{"formula": "Na6ZnI8", "sg": "Fm-3m", "xc": "ML-r²SCAN+rVV10", "predicted spin-orbit-corrected direct band-gap energy [eV]": 2.65}
{"formula": "VPS", "sg": "Immm", "xc": "ML-DFT (r2SCAN)", "smallest intraband plasma frequency [eV]": 1.26}